ML estimates (not simulated directly).

[ML-r2SCAN+rVV10] amorphous Al47Zr44Sc9 oxide (remark: a learned potential made the glass): material density = 4.4 g/cm3
[ML-HSE] barium aluminum oxide (Ba2Al2O5) [Pbca, orthorhombic]: predicted Eg = 5.4 eV
[ML-r2SCAN+U] strontium bismuth oxide (SrBi2O4) [C2/c, monoclinic], (20-1) surface: ionization energy = 5.0 eV
[ML-r²SCAN] yttrium gallium germanide (Y10Ga3Ge3) [P-62m, hexagonal]: free-carrier plasma frequency = 1.4 eV